Throughout this document, values are a machine-learned model's estimates of what the named functional would produce, not calculations or measurements. Some random noise has been added.

The ML-estimated HSE06 number for the neutral-pair binding energy (positive when the pair is more stable than its separate neutral parts) of a complex of Sc on the Ga sublattice and a single Sb atom replacing As at nearest-neighbour separation in GaAs (F-43m) is -0.1 eV.
Q: What is the ML-estimated HSE06 neutral complex binding energy for Ti occupying one B site directly beside one B atom in an interstitial position in cubic BN? A: 0.17 eV.
Checked the ML-estimated HSE06 binding energy (separated minus paired, all defects neutral) for Al substituting for Zn next to substitutional In on the Zn site in zinc-blende ZnS and got about 0.8 eV.
The ML-estimated HSE06 result for the pair binding energy (energy of the isolated neutral defects minus that of the neutral pair) of a single P atom replacing Ga and Li at a site normally held by Ga in adjacent positions in the Ga2O3 (C2/m) lattice is about 5.38 eV.
Note on Bi occupying one Cd site adjacent to Sb substituting for Te in CdTe (F-43m): complex binding energy (sum of the two neutral formation energies minus that of the neutral pair) with ML-estimated HSE06 is about 1.79 eV.
Q: What is the ML-estimated HSE06 pair binding energy (energy of the isolated neutral defects minus that of the neutral pair) for one P atom in place of a host As atom and the Zn_In substitutional defect side by side in In0.5Ga0.5As, with In and Ga in alternate (001) planes (the real alloy is mostly random)? A: 0.1 eV.
Q: What is the ML-estimated HSE06 binding energy (drop in energy from two distant neutral defects to one neutral pair) for the Al vacancy immediately neighbouring Ge on the Al sublattice in Al2O3 (C2/m)? A: 5.3 eV.
Question: For Na on the Ga sublattice adjacent to the Cl-on-P substitution in GaP, what is the neutral-pair binding energy (positive when the pair is more stable than its separate neutral parts) in ML-estimated HSE06? Answer: 3.6 eV.
In ML-estimated HSE06, the defect-defect binding energy associated with the Te_C substitutional defect adjacent to Se at a site normally held by C in 3C-SiC (remark: all defects neutral) is about -0.5 eV.
If ML-estimated HSE06 is used for Mo at a site normally held by W immediately neighbouring the Sb_W substitutional defect in bulk 2H-WSe2, the resulting pair binding strength (energy by which the neutral pair lies below its separate neutral constituents) is 0.1 eV.
For Mg substituting for Al adjacent to the N_As substitutional defect in zinc-blende AlAs, ML-estimated HSE06 gives the binding energy (separated minus paired, all defects neutral) as 1.1 eV.
What does ML-estimated HSE06 give for the neutral-state binding energy of one Al atom in place of a host Ti atom and Hf at a site normally held by Ti on neighbouring sites in SrTiO3 (I4/mcm)? 0.09 eV.
